These notes report only estimates from a machine-learned model of what the named methods would give, not calculations or measurements. Some random noise has been added.

When a pair of adjacent defects in 3C-SiC comprising Li occupying one Si site and the W-on-Si substitution (remark: all defects neutral) is treated with ML-estimated HSE06, the pair binding energy is 1.97 eV.
The work of separation obtained with ML-estimated r2SCAN+rVV10 for the La(111)/fluorite-type CaF2(110) boundary decorated with 1 ML of H (remark: this method failed a lab check: a work of adhesion's change between two substrates) is 0.80 J/m².
For reference, the ML-estimated r2SCAN segregation energy per atom (most stable interface position minus a position inside the semiconductor) for substitutional N at the Re/Si(110) interface (remark: an idealized interface) is -2.5 eV.
The relaxed work of separation (cost per unit area of detaching the film, with the impurity on the more favourable face) obtained with ML-estimated r2SCAN+rVV10 for Ag(001)/PtCoO2(01-12) (delafossite structure) with Ti impurities at 1.2e15 cm⁻² between film and substrate (remark: this method has passed no lab check, and failed one on pairs that react) is 2.8 J/m2.
The predicted binding energy (separated minus paired, all defects neutral) for a complex of the Ag_Ge substitutional defect and substitutional As on the Ge site at nearest-neighbour separation in quartz-type GeO2, using ML-estimated HSE06, is 3.7 eV.
The pair dissociation energy (energy needed to split the neutral pair into isolated neutral defects) that ML-estimated HSE06 assigns to one Cu atom in place of a host Ge atom with interstitial Cr as its nearest neighbour in GeO2 (P42/mnm) is 5.70 eV.
The ML-estimated HSE06 prediction for the pair stabilization energy (energy saved by combining two neutral defects into a neutral complex) of interstitial Cl with Ba at a site normally held by Ge as its nearest neighbour in Ge is about 1.9 eV.
The entry for a single vanadium interstitial attached to a vacancy with four N on neighbouring lattice sites in silicon records the ML-estimated HSE06 capture energy (drop in energy on adding one neutral interstitial to the neutral cluster) as 0.07 eV.
Note on the nearest-neighbour pair of O substituting for Ge and the Ti_i defect in Ge (Fd-3m): binding energy (drop in energy from two distant neutral defects to one neutral pair) with ML-estimated HSE06 is 3.1 eV.
Our ML-estimated HSE06 estimate of the pairing energy (isolated neutral defects minus neutral pair, positive if bound) for a pair of adjacent defects in SrTiO3 (I4/mcm) comprising one Br atom in place of a host O atom and F at an interstitial site is 2.79 eV.
ML-estimated r2SCAN | the Ag(001)/TaN(10-10) (tungsten carbide structure) interface after the addition of 3.2e14 atoms/cm² of S (remark: not checked against measurements) | relaxed work of separation (impurity left on the energetically preferred surface) | about 0.4 J/m2
For reference, the ML-estimated HSE06 binding energy (energy released when two neutral defects form a neutral pair) for the B_Ga substitutional defect in the first coordination shell of interstitial Al in β-Ga2O3 is about 2.0 eV.
Within the ML-estimated HSE06 approximation, the capture energy (drop in energy on adding one neutral interstitial to the neutral cluster) for the defect in germanium made by adding B at an interstitial site to a vacancy with one N on neighbouring lattice sites takes the value 4.04 eV.
With ML-estimated r2SCAN, the work of separation after relaxation for the NiAl(110)/CoSi2(110) (fluorite structure) interface with 5.9e14 atoms/cm² of Cl (remark: not checked against measurements) is 0.0 J/m2.
[ML-estimated HSE06] The capture energy (drop in energy on adding one neutral interstitial to the neutral cluster) for the defect in silicon made by adding the Al interstitial to a dopant-vacancy complex of composition S2V is 3.7 eV.
Modelling a single Si2V defect in Ge (Fd-3m) after capturing one Mn atom in an interstitial position with ML-estimated HSE06, one finds that the trapping energy (energy released when the neutral cluster binds one more neutral interstitial) is 4.03 eV.
